cubic Ta3Co (space group Pm-3n, #223) by ML-r2SCAN meta-GGA (remark: without LO-TO splitting) => ω_max(Γ) 262 cm^-1
orthorhombic Tb2S3 (space group Pnma, #62) by ML-r2SCAN meta-GGA (remark: without LO-TO splitting) => ω_max(Γ) 340 cm^-1
tetragonal Ni2FeF6 (space group P42/mnm, #136) by ML-r2SCAN+U (remark: without LO-TO splitting) => ω_max(Γ) 528 cm^-1
monoclinic KSe2O6 (space group C2/m, #12) by ML-r2SCAN meta-GGA (remark: without LO-TO splitting) => ω_max(Γ) 916 cm^-1
tetragonal Ca6Hg3MoO12 (space group I-4m2, #119) by ML-r2SCAN+U (remark: without LO-TO splitting) => ω_max(Γ) 705 cm^-1
orthorhombic Sr4AlRuO8 (space group Cmmm, #65) by ML-r2SCAN meta-GGA (remark: without LO-TO splitting) => ω_max(Γ) 777 cm^-1
ScAlTe3 (space group Ama2) by ML-r2SCAN+rVV10 (remark: without LO-TO splitting) => ω_max(Γ) 353 cm^-1
orthorhombic Ca2SnO4 (space group Pbam, #55) by ML-HSE06 hybrid DFT (remark: without LO-TO splitting) => ω_max(Γ) 634 cm^-1
orthorhombic KSrFe3O6 (space group C2221, #20) by ML-r2SCAN meta-GGA (remark: without LO-TO splitting) => ω_max(Γ) 769 cm^-1
orthorhombic HoS5 (space group Cmcm, #63) by ML-r2SCAN+rVV10 (remark: without LO-TO splitting) => ω_max(Γ) 535 cm^-1
hexagonal RbPuO2(CO3) (space group P63/mmc, #194) by ML-r2SCAN meta-GGA (remark: without LO-TO splitting) => ω_max(Γ) 1480 cm^-1
hexagonal Hf5Sb4 (space group P63/mcm, #193) by ML-r2SCAN meta-GGA (remark: without LO-TO splitting) => ω_max(Γ) 208 cm^-1
monoclinic W3Se2O10 (space group C2/c, #15) by ML-r2SCAN+rVV10 (remark: without LO-TO splitting) => ω_max(Γ) 975 cm^-1
Ba3Sb2P4 (space group P21/c) by ML-r2SCANh (remark: without LO-TO splitting) => ω_max(Γ) 357 cm^-1
orthorhombic LiH2PO4 (space group Pna21, #33) by ML-r2SCAN meta-GGA (remark: without LO-TO splitting) => ω_max(Γ) 3104 cm^-1
monoclinic Ca2CrNbS6 (space group P21/c, #14) by ML-r2SCAN+U (remark: without LO-TO splitting) => ω_max(Γ) 397 cm^-1
orthorhombic Cs2CaSi2Ag2F14 (space group Pna21, #33) by ML-r2SCAN meta-GGA (remark: without LO-TO splitting) => ω_max(Γ) 788 cm^-1
orthorhombic Ba2HfRu4O10 (space group Amm2, #38) by ML-PBEsol+U (remark: without LO-TO splitting) => ω_max(Γ) 699 cm^-1
Sr3CrO6 (space group C2/m) by ML-r2SCAN meta-GGA (remark: without LO-TO splitting) => ω_max(Γ) 755 cm^-1
monoclinic AsSbO4 (space group C2/c, #15) by ML-r2SCANh (remark: without LO-TO splitting) => ω_max(Γ) 876 cm^-1
tetragonal CoMnSbO6 (space group P42nm, #102) by ML-r2SCAN+U (remark: without LO-TO splitting) => ω_max(Γ) 793 cm^-1
Fr2Rb6ZnCd3O8 (space group P4) by ML-r2SCAN meta-GGA (remark: without LO-TO splitting) => ω_max(Γ) 558 cm^-1
monoclinic Li8CuN3 (space group C2/m, #12) by ML-r2SCAN meta-GGA (remark: without LO-TO splitting) => ω_max(Γ) 750 cm^-1
monoclinic Ta3MnTeS3 (space group P2/m, #10) by ML-r2SCAN meta-GGA (remark: without LO-TO splitting) => ω_max(Γ) 402 cm^-1
orthorhombic KLuTi15O32 (space group Pmm2, #25) by ML-B3LYP (remark: without LO-TO splitting) => ω_max(Γ) 953 cm^-1
triclinic ZnAsCr2O6 (space group P1, #1) by ML-r2SCAN+U (remark: without LO-TO splitting) => ω_max(Γ) 704 cm^-1
orthorhombic Cs10Tl3Ga4Pt5 (space group Pbam, #55) by ML-r2SCAN meta-GGA (remark: without LO-TO splitting) => ω_max(Γ) 251 cm^-1
rhombohedral In2Co6SnP (space group R-3m, #166) by ML-r2SCAN meta-GGA (remark: without LO-TO splitting) => ω_max(Γ) 416 cm^-1
AgCdInSe3 (space group Cm) by ML-r2SCAN+rVV10 (remark: without LO-TO splitting) => ω_max(Γ) 221 cm^-1
Ba6Mg2MnZrMo2O18 (space group I4/mmm) by ML-r2SCAN+U (remark: without LO-TO splitting) => ω_max(Γ) 794 cm^-1
Cs3Sr2PuO6 (space group C2/m) by ML-r2SCAN+U (remark: without LO-TO splitting) => ω_max(Γ) 529 cm^-1
KHMoOF4 (space group P1) by ML-r2SCAN meta-GGA (remark: without LO-TO splitting) => ω_max(Γ) 3032 cm^-1